Learned estimates of DFT results for possibly hypothetical materials:

Ca$_{24}$HgNi$_{3}$O$_{32}$Zn$_{4}$ in I4/mmm / ML-r²SCAN+U / ΔH$_{f}$: -2.75 eV per atom
LaCoGeO5 in C2/m / ML-r²SCAN+rVV10 / ΔH$_{f}$: -2.30 eV per atom
Ag$_{2}$Cu$_{3}$Ge$_{5}$Hf$_{2}$O$_{18}$ in P2$_{1}$/m / ML-r²SCAN+U / ΔH$_{f}$: -1.88 eV per atom
GaTe$_{2}$Y$_{3}$ in C2/m / ML-r²SCAN+D4 / ΔH$_{f}$: -1.34 eV per atom
Ca2SnGeTe4 in Cm / ML-r²SCAN+rVV10 / ΔH$_{f}$: -1.00 eV per atom
Ca2Lu2Ga2WN2O8 in R3c / ML-r²SCANh / ΔH$_{f}$: -2.58 eV per atom
Ba15Ni5Ge2Pt3O30 in Pnnm / ML-r²SCAN+U / ΔH$_{f}$: -2.34 eV per atom
AgNaP$_{2}$Sr$_{2}$ in P$\bar{6}$m2 / ML-r²SCAN+rVV10 / ΔH$_{f}$: -0.94 eV per atom
tarapacaite (potassium chromate) / ML-r²SCAN+rVV10 / ΔH$_{f}$: -2.18 eV per atom
B$_{2}$GaN in Amm2 / ML-DFT-r2SCAN / ΔH$_{f}$: -0.40 eV per atom
Al$_{2}$Bi$_{2}$CdMgS$_{8}$ in Fd$\bar{3}$m / ML-r²SCAN+rVV10 / ΔH$_{f}$: -0.90 eV per atom
AlTiAs in Cmm2 / ML-DFT-r2SCAN / ΔH$_{f}$: -0.65 eV per atom
Sn3CuAsSe2 in P4/mmm / ML-r²SCAN+rVV10 / ΔH$_{f}$: -0.18 eV per atom
AsBaLi in P4$_{2}$/mmc / ML-r²SCAN+rVV10 / ΔH$_{f}$: -1.13 eV per atom
Ca$_{3}$N$_{3}$W in Pmmn / ML-DFT-r2SCAN / ΔH$_{f}$: -1.05 eV per atom
CuNiRh$_{4}$ in P4/mmm / ML-DFT-r2SCAN / ΔH$_{f}$: 0.06 eV per atom